# ML estimates for real and hypothetical materials

Cs2CeUSe6 in Fm-3m
functional: ML-HSE06
high-frequency dielectric constant: 10.4

interface between ZrBi and 3C-SiC (100)
functional: ML-r²SCAN
interface energy: 1.72 J/m2

monolayer MoSe2 on NiSi2(111)
functional: ML-r²SCAN+rVV10 with HSE06 band edges
remark: this method failed a lab check
n-type Schottky barrier: 0.70 eV

amorphous Ge74Al26 oxide
functional: ML-r²SCAN
remark: a learned potential made the glass
predicted energy gap including band tails: 3.63 eV

interface of Ba0.5Sr0.5Zr0.25Ge0.75O3 with LaScO3 (substrate: SrTiO3(001))
functional: an ML model of a dielectric-dependent hybrid with spin–orbit coupling
remark: this method failed a lab check
CBO (second layer relative to the first layer): 2.10 eV

CoSi2 (111)/1L-MoSi2N4
functional: ML-r²SCAN+rVV10
work of separation without relaxation: 0.34 J/m2

Ir78Co17B5 metallic glass
functional: ML-r²SCAN
remark: a learned potential made the glass
density: 15.79 g/cm^3

Si3As4 in P-43m
functional: ML-r²SCAN
effective hole mass: 0.40 m_0

interface of β-In0.25Ga1.75O3 with β-AlIn0.5Ga0.5O3 (substrate: β-Al0.25In0.25Ga1.5O3(010))
functional: an ML model of a dielectric-dependent hybrid with spin–orbit coupling
remark: this method failed a lab check
VBO (first layer relative to the second layer): 0.03 eV

a-Te39Si37Sb24
functional: ML-r²SCAN with HSE06's shift
remark: a learned potential made the glass; this method failed a lab check
predicted Tauc gap energy ET: 0.70 eV

ordered Ba1.5Sr0.5Mn2VP3O14 in Cm
functional: ML-DD-r²SCANH with spin-orbit coupling
predicted VBM–CBM gap: 3.63 eV

In0.375Al0.375Ga0.25As/Zn0.6875Cd0.3125S0.8125Se0.1875 on Si(001)
functional: ML-HSE06 with spin–orbit coupling
remark: this method failed a lab check
VBO (first layer relative to the second layer): 1.36 eV

Hf79Si21 metallic glass
functional: ML-r²SCAN
remark: a learned potential made the glass
density: 12.59 g/cm^3

potassium thallium chloride KTl2Cl3 in Immm
functional: ML-r²SCAN and r²SCAN+rVV10
εs: 12.5

gadolinium phosphide GdP2 in Cmce
functional: ML-r²SCAN+rVV10
E_form: -1.17 eV per atom

LuO(NO3) in I-4
functional: ML-r²SCAN
εs: 5.06

a-ZnO-Ga2O3-PbO (molar ratio 58.1:16.3:25.6)
functional: ML-r²SCAN
remark: a learned potential made the glass
low-frequency dielectric constant: 14.8

interface between Zr2Rh and O-terminated diamond (100)
functional: ML-r²SCAN with HSE06 band edges
remark: this method failed a lab check
n-type Schottky barrier: 3.27 eV

LiMoO2(AsO4) in P-1
functional: ML-r²SCAN
electronic dielectric permittivity εel (r2SCAN meta-GGA): 3.72

interface between HfPd3 and AlGaAs2 (110)
functional: ML-r²SCAN with HSE06 band edges
remark: this method failed a lab check
n-type Schottky barrier: 0.89 eV

Ti2Be5V3Sb9Au15 in Cm
functional: ML-r²SCAN+rVV10
modulus of rigidity (G): 30.4 GPa

Ba4Rb3Pt2 intermetallic in C2/m
functional: ML-r²SCAN
modulus of rigidity (G): 5.0 GPa

Sr2Pt4Bi3Ge in P-4m2
functional: ML-HSE06
predicted VBM–CBM gap: 0.00 eV

amorphous SiO2/HfO2 with an oxide layer of 50% Ce and 50% Li
functional: ML-r²SCAN
remark: a learned potential made the glass; this method failed a lab check; the HfO2 is largely crystalline
gate threshold voltage shift: -0.726 V

Te solute in Ni at 500 K
functional: ML-r²SCAN
GB segregation free energy: -0.94 eV

a-Ta2O5-SiO2-MgO (molar ratio 32.5:59.6:7.9)
functional: ML-HSE06
remark: a learned potential made the glass
predicted energy gap including band tails: 4.93 eV

CsGe4S8 in R-3m
functional: ML-r²SCAN+rVV10
bulk modulus B: 19.7 GPa

NbNiSiAl in P4/nmm, (112) face
functional: ML-BEEF-vdW, on RPBE's structures
H adsorption energy (BEEF-vdW): -0.64 eV

Al2Ni4Pt5Au intermetallic in I4/mmm, Al and Pt on each other's sites, charge: 0
functional: ML-r²SCAN
energy cost of swapping two nearby atoms: 0.65 eV

Ti2Mo9Tc intermetallic in P-3m1
functional: ML-r²SCAN
predicted VBM–CBM gap: 0.00 eV

NiIrSb6 in C2/m
functional: ML-r²SCAN+rVV10
modulus of rigidity (G): 52 GPa

Sr2SmZn2GaO7 in Ima2
functional: ML-r²SCAN
electron effective mass: 0.42 m_0